{"formula": "monoclinic SrBi2O4 (100) on scheelite-type zirconium germanate (001)", "xc": "ML-r2SCAN+rVV10 with HSE06 band edges", "valence offset (film less substrate) [eV]": 1.72}
{"formula": "ScNbRu2", "sg": "F-43m", "case": "(100) surface", "xc": "ML-r2SCAN meta-GGA", "work function [eV]": 3.25}
{"formula": "Ba2IrO5", "sg": "Pnma", "xc": "ML-r2SCAN meta-GGA", "remark": "without LO-TO splitting", "top optical phonon [cm-1]": 759}
{"formula": "Fe(110) on Y2Si2O7(111) (thortveitite structure)", "xc": "ML-r2SCAN+rVV10 with HSE06 band edges", "electron barrier [eV]": 2.19}
{"formula": "crystalline aluminum nitride/a-HfO2, with 7 O/nm² at the interface", "xc": "ML-r2SCAN meta-GGA", "remark": "a learned potential made the glass", "unrelaxed work of separation [J/m²]": 4.16}
{"formula": "(113)-oriented SnCoMgLa2 surface", "sg": "P4/mmm, No. 123", "xc": "ML-r2SCAN meta-GGA", "work function [eV]": 3.11}
{"formula": "AlGaAs (Al fraction 0.875)/ZnS0.375Se0.3125Te0.3125 interface on a (001) In0.25Ga0.75As substrate", "xc": "ML-HSE06 + spin-orbit coupling", "remark": "this method failed a lab check", "hole barrier from the first layer into the second [eV]": 0.17}
{"formula": "ML MoSi2N4/iron (100) interface", "xc": "ML-r2SCAN+rVV10 with HSE06 band edges", "remark": "this method failed a lab check", "electron barrier [eV]": -0.09}
{"formula": "GaAg3Ge3Pd", "sg": "P3m1, No. 156", "xc": "ML-r2SCAN meta-GGA", "energy of formation [eV/atom]": 0.04}
{"formula": "PbTiO3/AgTaO3 on BaSn0.25Ti0.75O3(001)", "xc": "an ML model of a dielectric-dependent hybrid + spin-orbit coupling", "remark": "this method failed a lab check", "electron barrier from the first layer into the second [eV]": 0.38}
{"formula": "tantalum disilicide contact to germanium (111)", "xc": "ML-r2SCAN with HSE06 band edges", "remark": "this method failed a lab check", "electron barrier [eV]": 0.61}
{"formula": "silicon carbide (10−10) (4H type)/CuZn (110) interface", "xc": "ML-r2SCAN+rVV10 with HSE06 band edges", "electron barrier [eV]": 1.78}
{"formula": "Ga4In3Zn2DyO14", "sg": "P2_1/c, No. 14", "xc": "ML-r2SCAN meta-GGA", "mean electron mass [m_e]": 0.28}
{"formula": "MoSr3O6", "sg": "R-3, No. 148", "case": "neutral oxygen vacancy, oxygen-rich environment", "xc": "ML-r2SCAN meta-GGA", "defect formation energy [eV]": 5.12}
{"formula": "a-SiO2/(Nb,Ge)Ox/a-HfO2 (Nb:Ge = 75:25 in the interlayer)", "xc": "ML-r2SCAN meta-GGA", "remark": "a learned potential made the glass; this method failed a lab check; the HfO2 is largely crystalline", "threshold shift [V]": -0.188}
{"formula": "amorphous Cu35Ta46Ti19", "xc": "ML-r2SCAN meta-GGA", "remark": "a learned potential made the glass", "formation energy [eV/atom]": 0.13}